Q: What does ML-HSE06 give for Ba3F12Ge2O3Si (Pbcm)?
A: The predicted band gap E_g is 6.92 eV.

Task: estimate the ML-HSE06 result for MoS3 (R-3).
Answer: predicted band gap E_g 1.09 eV

Task: estimate the ML-HSE06 result for SmNbO4 (P3) (remark: 4f levels left out).
Answer: predicted band gap E_g 5.25 eV

Task: estimate the ML-HSE06 result for CuF2O3W (P2_1/m).
Answer: predicted band gap E_g 4.37 eV

Task: estimate the ML-HSE06 result for Ba4Co3Pd4 (Pm).
Answer: predicted band gap E_g 0.00 eV

Q: What does ML-HSE06 give for Nb3VSn2O14 (P23)?
A: The predicted band gap E_g is 4.44 eV.

Q: What does ML-HSE06 give for HfIn2O5 (I4_1/amd)?
A: The predicted band gap E_g is 3.25 eV.

Task: estimate the ML-DD-r2SCANH with spin-orbit coupling result for MoP12V2 (C2/c).
Answer: predicted band gap E_g 0.36 eV